Task: estimate the ML-r2SCAN result for the Tc3Sb/a-ZrO2 interface (remark: a learned potential made the glass; this method failed a lab check).
Answer: effective workfunction Φ_eff 4.38 eV

Task: estimate the ML-r2SCAN+rVV10 result for Cu2SiGeP2 (I4/mmm).
Answer: ωp 4.96 eV

Q: What does ML-HSE06 give for Tl2B4O5F8 (R-3)?
A: The estimated energy gap is 4.10 eV.

Q: What does ML-RPBE give for ScRe4Ge4(001) surface (I4/mmm)?
A: The ΔE_COOH* (RPBE) is -0.85 eV.

Task: estimate the ML-HSE06 result for potassium vanadyl phosphate (P2_12_12_1).
Answer: electronic dielectric constant 2.57

Task: estimate the ML-r2SCAN+U+rVV10 result for K4CrI6 (Cccm).
Answer: effective mass of a hole (m*h) 10.1 mₑ

Q: What does ML-r2SCAN give for a-La0.5Si0.43Ta0.07OxNy (N/(N+O) = 0.24) (remark: a learned potential made the glass)?
A: The ΔE_form is -2.88 eV atom⁻¹.

Q: What does ML-r2SCAN with hybrid band edges give for the a-Ti0.9Y0.1O1.95/Ge heterojunction (remark: a learned potential made the glass; this method failed a lab check)?
A: The conduction band offset (insulator relative to the semiconductor) is 1.18 eV.

Task: estimate the ML-r2SCAN result for GaP (110) covered by ScNi.
Answer: interfacial energy -0.93 J/m²

Task: estimate the ML-r2SCAN result for Na2Ra3(CN2)4 (I-4).
Answer: estimated energy gap 3.67 eV

Task: estimate the ML-r2SCAN result for Rh3Cu2P2 (C2/m).
Answer: ωp 3.97 eV

Task: estimate the ML-r2SCAN+rVV10 with HSE06 band edges result for a cubic AlAs (110)/cubic C (110) stack.
Answer: valence band discontinuity ΔEv (positive if higher in the film) -0.28 eV

Task: estimate the ML-r2SCAN result for Ca4NiGa3 (Pmm2).
Answer: compression modulus 40.0 GPa

Task: estimate the ML-r2SCAN result for Ag2CdSiSe4(210) surface (Pna2_1).
Answer: ionization potential 5.71 eV

Task: estimate the ML-r2SCAN result for a neutral O vacancy in Ag3NbO4 (C2/c) (O-rich).
Answer: energy of formation 3.00 eV

Task: estimate the ML model of a dielectric-dependent hybrid + spin-orbit coupling result for PbHfO3/PbZrO3 on PbTiO3(001) (remark: this method failed a lab check).
Answer: conduction band discontinuity ΔEc (positive if higher in the second layer) 0.14 eV